These calculated values have been blurred a little, so none is exact

Task: estimate the approximate DFT-HSE06 result for the Al-Ca pair ($\mathrm{Al_{Hf}}$–$\mathrm{Ca_{Hf}}$) in monoclinic hafnia (remark: the host may rearrange around Al_Hf–Ca_Hf(0); the host may rearrange around Ca_Hf(0)).
Answer: complex binding energy for $\mathrm{Al_{Hf}}^{×}$ + $\mathrm{Ca_{Hf}}^{×}$ → ($\mathrm{Al_{Hf}}$-$\mathrm{Ca_{Hf}}$)$^{×}$ (isolated defects minus complex) 1.41 eV

Q: What does approximate DFT-HSE06 give for N on O's site next to a vacancy of O in anatase TiO2 (I41/amd) (remark: N_O–v_O(+7) may not be converged; a level of N_O–v_O may be missing)?
A: The complex binding energy for $\mathrm{N_{O}}^{•••••}$ + $\mathrm{V_{O}}^{••}$ → ($\mathrm{N_{O}}$-$\mathrm{V_{O}}$)$^{•••••••}$ (isolated defects minus complex) is -0.23 eV.

Task: estimate the approximate DFT-HSE06 result for the C-Mg pair ($\mathrm{C_{O}}$–$\mathrm{Mg_{Zr}}$) in monoclinic zirconium dioxide (P2$_{1}$/c) (remark: C_O(+6) may not be converged).
Answer: complex binding energy for $\mathrm{C_{O}}^{••••••}$ + $\mathrm{Mg_{Zr}}$′′ → ($\mathrm{C_{O}}$-$\mathrm{Mg_{Zr}}$)$^{••••}$ (isolated defects minus complex) 3.49 eV

Task: estimate the approximate DFT-HSE06 result for the Sn-Zr pair ($\mathrm{Sn_{Ga}}$–$\mathrm{Zr_{Ga}}$) in β-gallium(III) oxide (C2/m).
Answer: complex binding energy for neutral defects (isolated defects minus complex) -0.75 eV

Task: estimate the approximate DFT-HSE06 result for W hopping between interstitial positions in zinc-blende boron arsenide (neutral charge state) (remark: In r2SCAN the search met a form with two or more host atoms on other elements' sites, 2.8 eV under the path's top).
Answer: migration energy (E$_{m}$) for three-dimensional transport 3.74 eV

Task: estimate the approximate DFT-HSE06 result for Al on Si's site next to interstitial F in alpha-quartz SiO2 (P3221) (remark: Al_Si–F_i(0) can rearrange into a lower defect; Al_Si–F_i can rearrange into a lower defect).
Answer: transition level ε(0/-1) measured from the VBM 1.59 eV

Q: What does approximate DFT-HSE06 give for interstitial H next to interstitial H in tetragonal SrTiO3 (I4/mcm) (remark: sensitive to the host's soft mode; the perfect host can distort, which the reference lacks)?
A: The complex binding energy for $\mathrm{H_{i}}^{•}$ + $\mathrm{H_{i}}^{•}$ → ($\mathrm{H_{i}}$-$\mathrm{H_{i}}$)$^{••}$ (isolated defects minus complex) is -0.13 eV.

Task: estimate the approximate DFT-HSE06 result for the N-Y pair ($\mathrm{N_{O}}$–$\mathrm{Y_{Hf}}$) in hafnon (hafnium orthosilicate).
Answer: complex binding energy for $\mathrm{N_{O}}$′ + $\mathrm{Y_{Hf}}$′ → ($\mathrm{N_{O}}$-$\mathrm{Y_{Hf}}$)′′ (isolated defects minus complex) -0.54 eV

Task: estimate the approximate DFT-HSE06 result for Mg on Si's site next to Si on C's site in 4H-SiC (P63mc).
Answer: complex binding energy for E$_{F}$ at midgap (isolated defects minus complex) -0.02 eV

Task: estimate the approximate DFT-HSE06 result for the Mg-W pair ($\mathrm{Mg_{Zn}}$–$\mathrm{W_{In}}$) in IGZO (P2/m) (alloy with ordered site occupancy).
Answer: complex binding energy for $\mathrm{Mg_{Zn}}^{×}$ + $\mathrm{W_{In}}^{•}$ → ($\mathrm{Mg_{Zn}}$-$\mathrm{W_{In}}$)$^{•}$ (isolated defects minus complex) 0.28 eV

Q: What does approximate DFT-HSE06 give for the N-W pair ($\mathrm{N_{O}}$–$\mathrm{W_{Hf}}$) in ordered Hf$_{0.5}$Zr$_{0.5}$O$_{2}$ (Pc) (alloy with ordered site occupancy) (remark: some electrons of N_O–W_Hf(-4) may be the host's own; a level of N_O–W_Hf may be missing)?
A: The transition level ε(-3/-4) measured from the VBM is 4.88 eV.

Task: estimate the approximate DFT-HSE06 result for the Ge–vacancy pair moving on the Si sublattice in diamond-cubic silicon (neutral charge state).
Answer: migration energy (E$_{m}$) for three-dimensional transport 0.62 eV

Q: What does approximate DFT-HSE06 give for the Hf-Si pair ($\mathrm{Hf_{Al}}$–$\mathrm{Si_{Al}}$) in θ-aluminum oxide (C2/m)?
A: The transition level ε(-1/-2) measured from the VBM is 6.45 eV.

Q: What does approximate DFT-HSE06 give for the Hf-Li pair ($\mathrm{Hf_{Al}}$–$\mathrm{Li_{Al}}$) in 2H-aluminum nitride?
A: The complex binding energy for neutral defects (isolated defects minus complex) is 5.28 eV.

Q: What does approximate DFT-HSE06 give for the N-P pair ($\mathrm{N_{C}}$–$\mathrm{P_{C}}$) in cubic diamond (carbon)?
A: The transition level ε(+1/0) measured down from the CBM is 2.81 eV.

Q: What does approximate DFT-HSE06 give for the Hf-Mo pair ($\mathrm{Hf_{In}}$–$\mathrm{Mo_{In}}$) in bixbyite indium(III) oxide (Ia$\bar{3}$)?
A: The complex binding energy for neutral defects (isolated defects minus complex) is -0.31 eV.